Rough figures, taken from calculations and perturbed at random.

The approximate HSE06 functional places the 2D migration barrier in the (0 0 1) plane for Fe migration by the interstitial mechanism in BN (P63/mmc, hexagonal, charge +1, unpaired electrons: 3) at about 0.49 eV.
For interstitial H at the Ge/Si(001) interface (1.69×10¹⁴ per cm²), the energy of segregation from the silicon interior to the interface at the approximate r2SCAN level of theory is -0.04 eV.
According to approximate r2SCAN (VASP, relaxed), the electron barrier height shift for the B-for-Si substitution at plane 3, site 1 (4-fold coordinated by Si) in a-Ti0.50Si0.50-on-Si contact sample 11 equals about 0.4 eV.
According to approximate HSE06, the binding energy of the complex for N(O)^+3 + S(O)^0 → (N(O)–S(O))^+3 (isolated defects minus complex) for the N–S complex (NO–SO) in zincite (ZnO) (remark: N_O–S_O can rearrange into a lower defect; the host may rearrange around N_O(+3)) equals 0.68 eV.
This section concerns the InP/a-P0.8Sc0.2O2.3 interface (remark: a learned potential made the glass; this method failed its lab check), whose conduction-band offset ΔE_c (insulator relative to the semiconductor) in approximate r2SCAN with hybrid band edges is about 5.0 eV.
Turning to the O–P complex (OC–PC) in cubic diamond (C), the approximate HSE06 binding energy of the complex for neutral defects (isolated defects minus complex) amounts to about 4.29 eV.
Entry for Pd in Pt at 650 K: approximate r2SCAN Gibbs energy of GB segregation = about 0.16 eV.
The approximate HSE06 maximum E_saddle among steps that move the dopant for diffusion of Mg-site Ni via Mg vacancies in rock-salt MgO (Fm-3m, doubly negative, unpaired electrons: 2) is about 2.18 eV.
Note on substitutional C on Ge or Si sites at the Si0.75Ge0.25/Si(001) interface (1.69×10¹⁴ per cm²) (remark: the alloy is an ordered stand-in): energy difference ΔE (Ge site in the bulk-like region of Si0.75Ge0.25 minus main interfacial site) with approximate r2SCAN is about 0.13 eV.
The migration barrier for 3D diffusion for Br(i) diffusion in tetragonal SrTiO3 (I4/mcm, singly positive) (remark: The lowest form's or the saddle's largest moves, in the smaller cell and then in HSE06, add up to over 0.8 Å, so HSE06's value is less sure), according to approximate r2SCAN, is 1.0 eV.
